# A fitted model's guesses for real and hypothetical materials (not first-principles results)

With ML-r2SCAN, we obtain for C10H13Cl2NO4 [P-1] a static dielectric constant of 4.13.

Calculations on CsPuP2S7 [P21/c] with ML-r2SCAN and r2SCAN+rVV10 yield a static dielectric constant of 8.6.

Calculations on Gd3Al2SiGeO11 [P-1] with ML-r2SCAN+U, with HSE06's ε∞ yield a static dielectric constant of 15.2.

With ML-r2SCAN, we obtain for Ni2Ta2O7 [Fd-3m] a static dielectric constant of 71.

With ML-r2SCAN and r2SCAN+rVV10, we obtain for Li2ReCl6 [R-3] a static dielectric constant of 6.35.

Calculations on ordered CaTe0.5S0.5 [R3m] with ML-r2SCAN and r2SCAN+rVV10 yield a static dielectric constant of 6.9.

With ML-r2SCAN, we obtain for SrCdHf2O6 [P1] a static dielectric constant of 22.5.

Calculations on CsBO2 [I4/mcm] with ML-r2SCAN yield a static dielectric constant of 6.6.

Calculations on Mo2Te3O [P3m1] with ML-r2SCAN and r2SCAN+rVV10 yield a static dielectric constant of 17.2.

Calculations on Li2Mg7Cu7O12 [C2/c] with ML-r2SCANh yield a static dielectric constant of 9.7.

With ML-r2SCAN, we obtain for Sr9MoW2O18 [Pmmm] a static dielectric constant of 26.5.

With ML-r2SCAN, we obtain for Zr7PbO16 [I-43m] a static dielectric constant of 38.5.

With ML-r2SCAN and PBEsol+U, we obtain for BiAlCr2S6 [P21/m] a static dielectric constant of 16.9.

Calculations on Sb2TeSe2 [R3m] with ML-r2SCAN+rVV10 yield a static dielectric constant of 159.

With ML-PBEsol+U, we obtain for La2MgSO6 [P21/c] a static dielectric constant of 23.6.

Calculations on Nd2Ge2O5 [Pbam] with ML-r2SCAN and HSE06 yield a static dielectric constant of 20.2.